Estimates for ideal, clean interfaces

Compound  Functional  Remark  Work of separation [J/m²]
P-6m2 MoC(11-20) on P21/c Pt5Se4(001)  estimated r2SCAN+rVV10  -  2.27
TiC(100) [Fm-3m]/Rh2P(110) [Fm-3m] stack  estimated r2SCAN+rVV10  -  2.69
Im-3m Na(110) on P63/mmc K3Bi(0001)  estimated r2SCAN+rVV10  this method failed a lab check: work of separation  0.28
B6O(01-12) [R-3m]/La2Sn2O7(100) [Fd-3m] stack  estimated r2SCAN+rVV10  -  1.91
NdZn(110) [Pm-3m]/HfO2(001) [P4_2/nmc] stack  estimated r2SCAN+rVV10  this method failed a lab check: work of separation  1.67
BaCO3(101) [Pnma]/TmOI(001) [P4/nmm] stack  estimated r2SCAN+rVV10  -  0.23
BaS3(001) [P-42_1m]/BeSiN2(010) [Pna2_1] stack  estimated r2SCAN+rVV10  -  0.81
TiW(100) [Fd-3m] [bcc (100)]/CaS(100) [Fm-3m] stack  estimated r2SCAN+rVV10  this method failed a lab check: work of separation  1.07
ThP(100) [Fm-3m]/Ti(0001) [P6_3/mmc] stack  estimated r2SCAN+rVV10  -  2.73
Ir4Si5(001) [P2_1/m]/Ta(111) [Im-3m] stack  estimated r2SCAN+rVV10  -  4.59
VIr3(100) [Pm-3m]/SrRuO3(100) [Pnma] stack  estimated r2SCAN+rVV10  -  3.27
Fm-3m Co2FeSi(110) on Fm-3m CaS(100)  estimated r2SCAN+rVV10  this method failed a lab check: work of separation  1.05
YRh2(111) [Fd-3m]/Au(111) [Fm-3m] stack  estimated r2SCAN+rVV10  -  3.22
Im-3m Mo(111) on Pm-3m CuAu3(100)  estimated r2SCAN+rVV10  -  3.84
ScAs(100) [Fm-3m]/PrPt2(111) [Fd-3m] stack  estimated r2SCAN+rVV10  -  2.13
CoSn2(100) [I4/mcm]/Si2N2O(110) [Cmc2_1] stack  estimated r2SCAN+rVV10  this method failed a lab check: work of separation  1.19
PbSe(100) [Fm-3m]/HoNiSb(110) [F-43m] stack  estimated r2SCAN+rVV10  -  1.2
Zn(0001) [P6_3/mmc]/Hf5Si3(0001) [P6_3/mcm] stack  estimated r2SCAN+rVV10  -  3
Mo(110) [Im-3m]/Nb2GaC(10-10) [P6_3/mmc] stack  estimated r2SCAN+rVV10  -  3.14
LuPd(110) [Pm-3m]/YSi2(10-10) [P6/mmm] stack  estimated r2SCAN+rVV10  -  2.28
LaBi(100) [Fm-3m]/LuRh2(100) [Fd-3m] stack  estimated r2SCAN+rVV10  -  1.99
TeO3(10-11) [R-3c]/SiO2(101) [I-42d] stack  estimated r2SCAN+rVV10  -  2.85
Si(110) [Fd-3m]/CdP2(110) [Pna2_1] stack  estimated r2SCAN+rVV10  -  1.81
Os(0001) [P6_3/mmc]/NbB(001) [Cmcm] stack  estimated r2SCAN+rVV10  -  5.14
Ni3Sn4(100) [C2/m]/YCu5(10-10) [P6/mmm] stack  estimated r2SCAN+rVV10  -  3.44
NbSe2(0001) [P6_3/mmc]/ZrGe(001) [Pnma] stack  estimated r2SCAN+rVV10  -  1.22
LaRu2(100) [Fd-3m]/Co2MnAl(100) [Fm-3m] stack  estimated r2SCAN+rVV10  -  4.14
YNi2(100) [Fd-3m]/V(110) [Im-3m] stack  estimated r2SCAN+rVV10  -  4.11
NiGe(001) [Pnma]/Sb2Te(0001) [P-3m1] stack  estimated r2SCAN+rVV10  -  0.93
MnPd(110) [P4/mmm]/Ti5Si3(10-11) [P6_3/mcm] stack  estimated r2SCAN+rVV10  -  3.4
ZrMo2(111) [Fd-3m]/NiSi2(110) [Fm-3m] stack  estimated r2SCAN+rVV10  -  4.16
YF3(010) [Pnma]/SnTe(110) [Fm-3m] stack  estimated r2SCAN+rVV10  -  0.37